Surrogate-model predictions

I on O's site next to interstitial Mn in monoclinic HfO2 was studied in ML-HSE06 (remark: shallow levels aren't counted), where its transition level below conduction band (0/-2) equals 0.5 eV.
Within ML-estimated HSE06, a complex of zinc at a tungsten site and interstitial fluorine in bulk 2H-WS2 (remark: shallow levels aren't counted) is found to have a 0/-1 level below the conduction band minimum of 1.43 eV.
A Cl_O substitution paired with substitutional Se on the O sublattice in MgO [Fm-3m] was studied in ML-HSE06 (remark: shallow levels aren't counted), where its E_C − ε(+3/+2) equals 6.03 eV.
Within ML-estimated HSE06, a nearest-neighbor pair of a chlorine atom at an interstitial site and phosphorus substituting for oxygen in α-quartz GeO2 (remark: shallow levels aren't counted) is found to have a transition level below conduction band (-1/-2) of 0.79 eV.